## Ti47Cu32B7P14 glass
ML-r²SCAN results
remark: a learned potential made the glass
formation energy: -0.37 eV/atom

## CsMg5ZnAl5Te14 (P1)
ML-r²SCAN results
shear modulus: 13.8 GPa

## Sc2Ba2As2O (I4/mmm, No. 139)
ML-PBEsol results
B0: 55 GPa

## (103)-oriented Ag2SrO2 surface (I41/amd, No. 141)
ML-r²SCAN results
valence band maximum below the vacuum level: 4.33 eV

## CuTe/AlGaN2(000-1) contact
ML-r²SCAN results
interface energy: 1.88 J/m²

## RuIn6Sb2 (P-62m)
ML-r2SCAN+rVV10 results
estimated electronic band gap: 0.00 eV

## Fe(110)–tetragonal zirconia-type HfO2(001) interface
ML-r2SCAN+rVV10 with HSE06 band edges results
barrier height ΦBn: 1.85 eV

## Sr2SiGeTe2O12 (P4/m, No. 83)
ML-r²SCAN results
r2SCAN-BTE orientationally averaged lattice thermal conductivity at 300 K in the isotopically pure limit: 5.7 W/(m K)

## Cu2Mn3NaTe2Se4 (R-3m, No. 166)
ML-HSE06 results
estimated electronic band gap: 0.00 eV

## Rb15Na5Hf4Th6O30 (C2/m), (001) surface
ML-r²SCAN results
surface energy per unit area: 0.40 J/m²

## monoclinic strontium monoaluminate
ML-r²SCAN results
shear modulus: 48.9 GPa

## Hf solute in Co at 600 K
ML-r²SCAN results
Gibbs free energy of grain boundary segregation: -0.77 eV